Surrogate-model predictions

cubic LuMg (100)/rhombohedral B6As (10-11) junction
functional: ML-estimated r2SCAN+rVV10
remark: this method failed a lab check: work of separation
separation work: 4.3 J m⁻²

chalcopyrite CaGeN2 (001)/hexagonal GaN (11-20) junction
functional: ML-estimated r2SCAN+rVV10
separation work: 2.6 J m⁻²

P2/c ScNbO4(110) on I-43d Sc4C3(110)
functional: ML-estimated r2SCAN+rVV10
separation work: 2.4 J m⁻²

Cmcm CaAg(111) on P63/mmc Co(10-10)
functional: ML-estimated r2SCAN+rVV10
separation work: 2.5 J m⁻²

cubic TiRu (111)/cubic ZnS (110) junction
functional: ML-estimated r2SCAN+rVV10
remark: this method failed a lab check: work of separation
separation work: 2.3 J m⁻²

FeB-type TiB (001)/orthorhombic Rh2S3 (100) junction
functional: ML-estimated r2SCAN+rVV10
remark: this method failed a lab check: work of separation
separation work: 3.6 J m⁻²

R-3m NiCl2(0001) on F-43m BAs(111)B
functional: ML-estimated r2SCAN+rVV10
separation work: 0.3 J m⁻²

MgCu2-type YPt2 (111)/monoclinic Nb2O5 (100) junction
functional: ML-estimated r2SCAN+rVV10
remark: this method failed a lab check: work of separation
separation work: 2.2 J m⁻²

ε-TaN-type TaN (10−11) with an Al3Sc (111) overlayer
functional: ML-estimated r2SCAN+rVV10
remark: this method has passed no lab check, and failed one on pairs that react
ideal work of separation (W_sep): 2.7 J m⁻²

Im-3m Fe(110) on P42/n Nb3Si(110)
functional: ML-estimated r2SCAN+rVV10
separation work: 4.9 J m⁻²

body-centered cubic Mo (100)/face-centered cubic Al (100) junction
functional: ML-estimated r2SCAN+rVV10
separation work: 4.6 J m⁻²

W5Si3-type V5Si3 (110)/SiO2 (001) (I-42d) junction
functional: ML-estimated r2SCAN+rVV10
remark: this method failed a lab check: work of separation
separation work: 2.5 J m⁻²

Cmcm TaB(010) on Pnma PdGe(101)
functional: ML-estimated r2SCAN+rVV10
separation work: 4 J m⁻²

orthorhombic Pd7Se4 (010)/cubic SrHg (100) junction
functional: ML-estimated r2SCAN+rVV10
separation work: 2.7 J m⁻²

Pm-3m AuZn(110) on P42/mnm MgF2(110)
functional: ML-estimated r2SCAN+rVV10
remark: this method failed a lab check: work of separation
separation work: 0.5 J m⁻²

R-3m CaGa2As2(11-20) on Fm-3m PbSe(100)
functional: ML-estimated r2SCAN+rVV10
separation work: 0.6 J m⁻²

cubic AlP (100)/cubic Ge (110) junction
functional: ML-estimated r2SCAN+rVV10
separation work: 1.8 J m⁻²

Pnnm In4Se3(010) on Pm-3m CsBr(110)
functional: ML-estimated r2SCAN+rVV10
separation work: 0.2 J m⁻²

orthorhombic Cr3C2 (001)/cubic CsAu (110) junction
functional: ML-estimated r2SCAN+rVV10
remark: this method failed a lab check: work of separation
separation work: 1.3 J m⁻²

Pbcn W2C(010) on Fddd RuAl2(001)
functional: ML-estimated r2SCAN+rVV10
remark: this method failed a lab check: work of separation
separation work: 4.1 J m⁻²

tetragonal FePt (101)/tetragonal CoPt (001) junction
functional: ML-estimated r2SCAN+rVV10
separation work: 4.5 J m⁻²

P6/mmm LaZn5(10-10) on P63/mmc Zr(10-11)
functional: ML-estimated r2SCAN+rVV10
separation work: 3 J m⁻²

bct In (001)/α-V3S (100) junction
functional: ML-estimated r2SCAN+rVV10
separation work: 2.2 J m⁻²

wolframite-type InNbO4 (010)/tetragonal ZnGa2Se4 (001) junction
functional: ML-estimated r2SCAN+rVV10
separation work: 0.9 J m⁻²